Rough figures, taken from calculations and perturbed at random

## monoclinic HfO2 (P21/c), one Nb atom in place of a host Hf atom as a nearest neighbour of Ca substituting for Hf
approximate HSE06 results
remark: the host may rearrange around Ca_Hf–Nb_Hf(+1); the host may rearrange around Ca_Hf(0)
binding energy for Ca_Hf(0) + Nb_Hf(+1) → Ca_Hf–Nb_Hf(+1): 0.21 eV